Properties predicted by machine learning for known or invented materials (not first-principles results):

At the ML-r2SCAN level, NbZn2 intermetallic [I4/mmm] shows a highest plasma frequency of 5.90 eV.
At the ML-r2SCAN level, Ba6La7 intermetallic [R-3m] shows a highest plasma frequency of 1.64 eV.
At the ML-r2SCAN level, Sr8Sb2Au [C2/m] shows a highest plasma frequency of 1.77 eV.
At the ML-r2SCAN level, FePd2 intermetallic [Immm] shows a highest plasma frequency of 6.64 eV.
At the ML-r2SCAN level, BaPd4Ga8 intermetallic [I4/mmm] shows a highest plasma frequency of 4.67 eV.
At the ML-r2SCAN level, LaMg2GeN [P4/mmm] shows a highest plasma frequency of 1.29 eV.
At the ML-r2SCAN level, CaCu5Sn2 intermetallic [Immm] shows a highest plasma frequency of 6.06 eV.
According to ML-r2SCAN, Pd2MgBi intermetallic [P4/mmm] has a highest plasma frequency of 6.09 eV.
According to ML-r2SCAN, HfNi3Ga2 [P-3m1] has a highest plasma frequency of 4.16 eV.
At the ML-r2SCAN level, DyHf2TiMn4Nb4S36 [C2] shows a highest plasma frequency of 0.75 eV.
According to ML-r2SCAN, ordered Hf4.5Zr1.5Mn5P2C4Se3 [P3m1] has a highest plasma frequency of 2.30 eV.
At the ML-r2SCAN level, the hafnium ruthenium boride HfRu3B4 [P6_3/m] shows a highest plasma frequency of 3.54 eV.
At the ML-r2SCAN level, KMgSc3Ag3S4 [P4/mmm] shows a highest plasma frequency of 3.89 eV.
At the ML-r2SCAN level, F6CuGa2 [P4_2/mnm] shows a highest plasma frequency of 1.51 eV.
According to ML-r2SCAN, BaAu8Cu4 intermetallic [P1] has a highest plasma frequency of 4.67 eV.
At the ML-r2SCAN level, Ba3PdAu3 intermetallic [C2/m] shows a highest plasma frequency of 2.98 eV.